# ML estimates (not calculations)

Calculations on the Al0.75Ga0.25As0.8125P0.1875/CdSTe (6.25% Te) heterojunction grown on CdS(110) with ML-HSE06 + spin-orbit coupling (remark: this method failed a lab check) yield a valence band discontinuity ΔE_v (positive if higher in the first layer) of 0.90 eV.